Surrogate-model predictions

When Pm-3m FeCo(110) on Pm-3m Mg3NF3(100) is calculated with estimated r2SCAN+rVV10 (remark: this method failed a lab check: work of separation), the work of separation is 1.34 J/m². We ran estimated r2SCAN+rVV10 on Pm-3m YPt3(111) on Fm-3m CeO2(111) (remark: this method failed a lab check: work of separation) and found that its work of separation is 1.56 J/m². We ran estimated r2SCAN+rVV10 on CrB-type NiB(111) on a rhombohedral SmSI(0001) substrate (remark: this method failed a lab check: work of separation) and found that its work of separation is 0.27 J/m². We ran estimated r2SCAN+rVV10 on Sr(111) in contact with Ti-terminated orthorhombic perovskite-type CaTiO$_3$(010) (remark: this method failed a lab check: a work of adhesion's change between two substrates) and found that its work of separation is 1.9 J/m². When tetragonal YSi$_2$(001) on an orthorhombic BaZnOS(010) substrate is calculated with estimated r2SCAN+rVV10 (remark: this method failed a lab check: work of separation), the work of separation is 0.64 J/m². We ran estimated r2SCAN+rVV10 on tetragonal FePt(101) on a C49 ZrSi$_2$(010) substrate and found that its work of separation is 3.97 J/m². When Pnma NiSi(001) on Pm-3m TmAu(100) is calculated with estimated r2SCAN+rVV10, the work of separation is 3.74 J/m². When Fm-3m Pb(100) on P41212 SiO2(100) is calculated with estimated r2SCAN+rVV10 (remark: this method failed a lab check: work of separation), the work of separation is 1.44 J/m². We ran estimated r2SCAN+rVV10 on P63/mmc Zr(0001) on P63/mmc Ti3Al(0001) and found that its work of separation is 3.83 J/m². We ran estimated r2SCAN+rVV10 on monoclinic V$_2$Se$_9$(110) on a cubic CaS(100) substrate and found that its work of separation is 0.3 J/m². We ran estimated r2SCAN+rVV10 on hexagonal Ru(0001) on a cubic ScS(100) substrate and found that its work of separation is 2.46 J/m². When orthorhombic MoP$_2$(010) on a trigonal SiO$_2$(10-10) substrate is calculated with estimated r2SCAN+rVV10 (remark: this method failed a lab check: work of separation), the work of separation is 1.75 J/m². We ran estimated r2SCAN+rVV10 on orthorhombic SrSn(010) on a tetragonal ZnSiAs$_2$(110) substrate (remark: this method failed a lab check: work of separation) and found that its work of separation is 0.9 J/m². We ran estimated r2SCAN+rVV10 on Fm-3m NbN(100) on I41/amd YSi2(001) and found that its work of separation is 1.54 J/m². We ran estimated r2SCAN+rVV10 on L12 VRh$_3$(111) on a cubic TbHg(111) substrate and found that its work of separation is 3.45 J/m². We ran estimated r2SCAN+rVV10 on hexagonal BaAgSb(10-12) on a tetragonal SnO$_2$(100) substrate and found that its work of separation is 1.19 J/m². When I4/mmm WSi2(001) on Fm-3m Al(110) is calculated with estimated r2SCAN+rVV10, the work of separation is 2.58 J/m². When orthorhombic CsCuO(100) on an orthorhombic Si$_2$CN$_4$(100) substrate is calculated with estimated r2SCAN+rVV10, the work of separation is 1.07 J/m². We ran estimated r2SCAN+rVV10 on Pt(111) on CaTiO3(100) (orthorhombic perovskite structure) (remark: this method failed a lab check: a work of adhesion's change between two substrates) and found that its work of separation is 1.11 J/m². We ran estimated r2SCAN+rVV10 on cubic NiAl(110) on an ilmenite-type CaSnO$_3$(10-14) substrate (remark: this method failed a lab check: work of separation) and found that its work of separation is 1.92 J/m². We ran estimated r2SCAN+rVV10 on La(111) on NbC(110) (rock salt structure) (remark: this method has passed no lab check, and failed one on pairs that react) and found that its work of separation is 3.84 J/m². We ran estimated r2SCAN+rVV10 on Fm-3m TbTe(100) on Cmce LaOS(201) (remark: this method failed a lab check: work of separation) and found that its work of separation is 1.41 J/m². We ran estimated r2SCAN+rVV10 on Pmmn CuTe(001) on P-3m1 Er2O2Se(0001) (remark: this method failed a lab check: work of separation) and found that its work of separation is 0.3 J/m². We ran estimated r2SCAN+rVV10 on P63/mmc Co(10-11) on I4/mcm Ta2Ni(110) and found that its work of separation is 5.3 J/m².